These calculated values have been blurred a little, so none is exact

approximate HSE run on HfO2 in Pca21, N on O's site next to Ti on Hf's site finished: binding energy of the complex (N_O[1-] + Ti_Hf[1-] -> (N_O–Ti_Hf)[2-], isolated defects minus complex) = -0.24 eV
approximate HSE run on wurtzite GaN in P63mc, Sc on Ga's site next to a vacancy of N finished: binding energy of the complex (Sc_Ga[0] + V_N[1-] -> (Sc_Ga–V_N)[1-], isolated defects minus complex) = 1.1 eV
approximate HSE run on bixbyite In2O3 in Ia-3, Hf on In's site next to Si on In's site finished: binding energy of the complex (neutral pair from neutral constituents, isolated defects minus complex) = 0.14 eV
approximate HSE run on 4H-SiC in P63mc, As on Si's site next to a vacancy of Si (remark: As_Si–v_Si can rearrange into a lower defect; v_Si can rearrange into a lower defect) finished: binding energy of the complex (As_Si[1+] + V_Si[2-] -> (As_Si–V_Si)[1-], isolated defects minus complex) = 0.69 eV
approximate HSE run on c-Si, Pt–O complex (Pt_Si–Oᵢ) finished: binding energy of the complex (Pt_Si[1-] + Oᵢ[0] -> (Pt_Si–Oᵢ)[1-], isolated defects minus complex) = 1.14 eV
approximate HSE run on alpha-quartz SiO₂ in P3₂21, Al–C complex (Al_Si–C_O) (remark: Al_Si–C_O(-1) is lower with its parts further apart) finished: binding energy of the complex (Al_Si[1-] + C_O[0] -> (Al_Si–C_O)[1-], isolated defects minus complex) = -0.3 eV